formula & method & remark & Young's modulus [GPa] \\
\hline
amorphous Al$_{0.45}$Sr$_{0.21}$K$_{0.18}$Si$_{0.16}$O$_{x}$ & ML-r²SCAN+rVV10 & a learned potential made the glass & 64 \\